formula	theory	remark	density [g/cm³]
glassy hafnium aluminum oxynitride (Hf<sub>0.62</sub>Al<sub>0.38</sub>O<sub>0.813</sub>N<sub>0.665</sub>)	ML-r2SCAN+rVV10	a learned potential made the glass	7.91
amorphous Al48Ni28Hf24	ML-r2SCAN	a learned potential made the glass	7.89
amorphous Se33Si32Sn21Mg14 oxide	ML-r2SCAN+rVV10	a learned potential made the glass	3.92
amorphous Hf56Y21Nb16La7 oxide	ML-r2SCAN+rVV10	a learned potential made the glass	7.59
amorphous Si95Mo5 oxide	ML-r2SCAN+rVV10	a learned potential made the glass	2.35
glassy Hf<sub>0.67</sub>Zr<sub>0.22</sub>Si<sub>0.11</sub>O<sub>x</sub>	ML-r2SCAN+rVV10	a learned potential made the glass	7.85
glassy In<sub>0.35</sub>Ga<sub>0.29</sub>Zn<sub>0.23</sub>Sn<sub>0.13</sub>O<sub>1.45</sub>	ML-r2SCAN+rVV10	a learned potential made the glass	6.17
glassy Y<sub>0.56</sub>Hf<sub>0.44</sub>O<sub>1.72</sub>	ML-r2SCAN+rVV10	a learned potential made the glass	7.10
amorphous Ge98P2 oxide	ML-r2SCAN+rVV10	a learned potential made the glass	3.57
glassy Ge<sub>0.92</sub>Ga<sub>0.08</sub>O<sub>x</sub>	ML-r2SCAN+rVV10	a learned potential made the glass	3.65
glassy Sn<sub>0.4</sub>Zn<sub>0.29</sub>W<sub>0.22</sub>Ga<sub>0.09</sub>O<sub>1.89</sub>	ML-r2SCAN+rVV10	a learned potential made the glass	6.34
glassy Se<sub>0.56</sub>As<sub>0.25</sub>In<sub>0.19</sub>	ML-r2SCAN+rVV10	a learned potential made the glass	4.99
glassy Si<sub>0.62</sub>Al<sub>0.27</sub>B<sub>0.11</sub>O<sub>1.81</sub>	ML-r2SCAN+rVV10	a learned potential made the glass	2.30
melt-quenched amorphous W<sub>0.7</sub>Mo<sub>0.17</sub>Ta<sub>0.13</sub>	ML-r2SCAN	a learned potential made the glass	16.30
glassy Si<sub>0.61</sub>Hf<sub>0.36</sub>Al<sub>0.03</sub>O<sub>1.98</sub>	ML-r2SCAN+rVV10	a learned potential made the glass	4.54
melt-quenched amorphous W<sub>0.76</sub>Y<sub>0.13</sub>Nb<sub>0.11</sub>	ML-r2SCAN	a learned potential made the glass	14.53
glassy Ga<sub>0.33</sub>Ge<sub>0.31</sub>Se<sub>0.23</sub>Te<sub>0.13</sub>	ML-r2SCAN+rVV10	a learned potential made the glass	5.16
melt-quenched amorphous Fe<sub>0.36</sub>Co<sub>0.32</sub>B<sub>0.18</sub>W<sub>0.14</sub>	ML-r2SCAN	a learned potential made the glass	10.11
glassy B<sub>0.66</sub>Si<sub>0.34</sub>O<sub>1.67</sub>	ML-r2SCAN+rVV10	a learned potential made the glass	2.05
glassy Te<sub>0.46</sub>Ge<sub>0.28</sub>Se<sub>0.26</sub>	ML-r2SCAN+rVV10	a learned potential made the glass	4.98
glassy P<sub>0.57</sub>Al<sub>0.43</sub>O<sub>2.07</sub>	ML-r2SCAN+rVV10	a learned potential made the glass	2.52
glassy Nb<sub>0.73</sub>Si<sub>0.2</sub>Ba<sub>0.07</sub>O<sub>2.29</sub>	ML-r2SCAN+rVV10	a learned potential made the glass	3.97
glassy silicon aluminum calcium oxynitride (Si<sub>0.8</sub>Al<sub>0.13</sub>Ca<sub>0.07</sub>O<sub>1.599</sub>N<sub>0.178</sub>)	ML-r2SCAN+rVV10	a learned potential made the glass	2.45
glassy zirconium hafnium oxynitride (Zr<sub>0.85</sub>Hf<sub>0.15</sub>O<sub>1.769</sub>N<sub>0.154</sub>)	ML-r2SCAN+rVV10	a learned potential made the glass	6.15
glassy Se<sub>0.5</sub>Ge<sub>0.22</sub>Ga<sub>0.2</sub>Zr<sub>0.08</sub>	ML-r2SCAN+rVV10	a learned potential made the glass	4.91
glassy Te<sub>0.53</sub>Sn<sub>0.32</sub>Ge<sub>0.12</sub>Ta<sub>0.03</sub>	ML-r2SCAN+rVV10	a learned potential made the glass	5.92
glassy Te<sub>0.62</sub>As<sub>0.34</sub>Ge<sub>0.04</sub>	ML-r2SCAN+rVV10	a learned potential made the glass	5.40
glassy Te<sub>0.53</sub>S<sub>0.28</sub>P<sub>0.15</sub>Si<sub>0.04</sub>	ML-r2SCAN+rVV10	a learned potential made the glass	4.34
amorphous Al42Sc34Lu24 oxide	ML-r2SCAN+rVV10	a learned potential made the glass	5.05
glassy W<sub>0.57</sub>P<sub>0.22</sub>Si<sub>0.21</sub>	ML-r2SCAN	a learned potential made the glass	13.03
glassy silicon hafnium oxynitride (Si<sub>0.89</sub>Hf<sub>0.11</sub>O<sub>0.27</sub>N<sub>1.153</sub>)	ML-r2SCAN+rVV10	a learned potential made the glass	3.80
glassy Zn<sub>0.75</sub>La<sub>0.14</sub>Ga<sub>0.11</sub>O<sub>1.12</sub>	ML-r2SCAN+rVV10	a learned potential made the glass	5.67